Estimates only: a machine-learned model predicted what each named method would give, and no value below is a calculation or measurement. Some random noise has been added.

In this work, the relaxed separation energy per unit area for W(110) on Ti2N(111) (anti-rutile structure) with O at 5.2 atoms per nm² where the two meet (remark: this method has passed no lab check, and failed one on pairs that react) at the ML-predicted r2SCAN+rVV10 level is 2.02 J/m².
The short answer is that the ML-predicted r2SCAN relaxed separation work for Ir(111) on baddeleyite-type HfO2(111) with Cl impurities at 2.1e14 cm⁻² trapped beneath the film (remark: not checked against measurements) is 0.1 J/m².
With the ML-predicted r2SCAN functional, the work of separation for CuPd(110) in contact with Sr-ended cubic perovskite-type SrVO3(001) across an interface containing N impurities at 2.7e14 cm⁻² (remark: not checked against measurements) works out to 1.0 J/m².
According to ML-predicted r2SCAN, the energy of segregation (dopant at the optimal interface site minus dopant in the semiconductor) for NiGe (MnP type) on Si(001) with substitutional Sn at the interface (remark: an idealized interface) equals -0.7 eV.
Estimated binding energy for Ta on the Ge sublattice with the Ru_Ge substitutional defect as its nearest neighbour in germanium (remark: all defects neutral) (ML-predicted HSE06): 1.9 eV.
Note that the ML-predicted HSE06 pair binding energy (energy of the isolated neutral defects minus that of the neutral pair) for a complex of Li at a site normally held by In and N on the P sublattice at nearest-neighbour separation in InP is 0.56 eV.
The entry for Y(0001)/Ta-ended Ta2B(001) (CuAl2 structure) with C at a coverage of 0.42 ML between film and substrate (remark: this method has passed no lab check, and failed one on pairs that react) records the ML-predicted r2SCAN+rVV10 work of separation (relaxed, with the impurity staying on whichever surface gives the lower energy) as 3.24 J/m².
With ML-predicted HSE06, the complex binding energy (sum of the two neutral formation energies minus that of the neutral pair) for an interstitial W atom paired with an extra F atom between lattice sites at nearest-neighbour distance in Ge is 1.1 eV.
Entry for Cd on the Ge sublattice paired with an interstitial Al atom at nearest-neighbour distance in germanium: ML-predicted HSE06 pair stabilization energy (energy saved by combining two neutral defects into a neutral complex) = about 2.46 eV.
If you need the solute segregation energy (energy with the dopant at its preferred interface site less that with it in the semiconductor) for a single P atom replacing Si at the interface of Si(001) with an overlayer of BaSi (relaxed from COD 2311051) (remark: an idealized interface), ML-predicted r2SCAN gives -1.9 eV.
The value we adopt for the ML-predicted r2SCAN segregation energy of substitutional S placed at the amorphous Y0.8Sr0.2O1.4-on-Si(001) interface (remark: an idealized interface; a learned potential made the glass) is -1.18 eV.
With ML-predicted HSE06, the defect binding energy (pair and separate parts all uncharged, positive means bound) for wurtzite BeO containing substitutional Zn on the Be site and the Zr interstitial as nearest neighbours is 1.77 eV.
The ML-predicted HSE06 prediction for the cluster binding energy (isolated neutral vacancy and dopants minus the neutral cluster) of the vacancy-dopant cluster SnBe2V in silicon is 3.9 eV.
Evaluating the dopant segregation energy for one N atom in an interstitial position at the Rh/Ge(110) interface (remark: an idealized interface) with ML-predicted r2SCAN gives -1.6 eV.
With exchange and correlation described by ML-predicted r2SCAN, the interfacial dopant segregation energy for a single Mn interstitial at the buried interface of Er5Si3 (Mn5Si3 type)-covered Si(111) (remark: an idealized interface) is -2.07 eV.
